Estimated by a model fitted to DFT

We ran estimated HSE06 on the W-Nb pair (W_Hf–Nb_Hf) in m-HfO2 and found that its pairing energy (positive if bound) for neutral defects is 0.05 eV.

When the Cr-P pair (Cr_i–P_O) in sapphire (Al2O3) is calculated with ML-estimated HSE06, the pairing energy (positive if bound) for P_O^{3+} + Cr_i^{3+} → (P_O-Cr_i)^{6+} is -1.72 eV.